Machine-learning estimates, not calculations

At the estimated r2SCAN+rVV10 level, a film of NbGe2(10-11) on KSmS2(0001) (remark: this method failed a lab check: work of separation) shows a work of separation of 0.3 J/m².

According to estimated r2SCAN+rVV10, a film of Zr3AlN(001) on Ti2AlN(10-10) has a work of separation of 2.2 J/m².

At the estimated r2SCAN+rVV10 level, a film of Pd13Te3(111) on NbSe2(0001) shows a work of separation of 1.5 J/m².

At the estimated r2SCAN+rVV10 level, Fm-3m KCl(100) on P42/mmc PtS(001) shows a work of separation of 0.2 J/m².

According to estimated r2SCAN+rVV10, a film of GdAlO3(001) on ScAlO3(001) has a work of separation of 3.6 J/m².

According to estimated r2SCAN+rVV10, a film of YNi2(100) on wurtzite CuI(10-10) (remark: this method failed a lab check: work of separation) has a work of separation of 1.8 J/m².

At the estimated r2SCAN+rVV10 level, Ccce AuSn4(010) on Pm-3m Ti3AlN(100) shows a work of separation of 2.3 J/m².

At the estimated r2SCAN+rVV10 level, the Ni(111)–YTaO4(010) (M′-fergusonite structure) interface (remark: this method failed a lab check: a work of adhesion's change between two substrates) shows a work of separation of 1 J/m².

According to estimated r2SCAN+rVV10, a film of RbTbSe2(0001) on Cu2HgSiTe4(110) has a work of separation of 0.3 J/m².

According to estimated r2SCAN+rVV10, C2/m Pt3Si(10-1) on I-42d CuInS2(110) (remark: this method failed a lab check: work of separation) has a work of separation of 1.6 J/m².

According to estimated r2SCAN+rVV10, a film of TiSi2(010) (Cmcm) on Ag2BaSnS4(001) (remark: this method failed a lab check: work of separation) has a work of separation of 1.7 J/m².

At the estimated r2SCAN+rVV10 level, the RuAl(110)–Mo-terminated Mo3Si(110) (A15 structure) interface (remark: this method has passed no lab check, and failed one on pairs that react) shows a work of separation of 4.4 J/m².

According to estimated r2SCAN+rVV10, a film of TiRu(100) on Ni3P(110) has a work of separation of 4.5 J/m².

According to estimated r2SCAN+rVV10, a film of NaInSe2(11-20) on t-ZrO2(101) has a work of separation of 0.7 J/m².

At the estimated r2SCAN+rVV10 level, a film of PtSb(10-11) on MgV2O6(001) (remark: this method failed a lab check: work of separation) shows a work of separation of 0.6 J/m².

According to estimated r2SCAN+rVV10, a film of HfIr3(100) on Y2C3(100) has a work of separation of 3.8 J/m².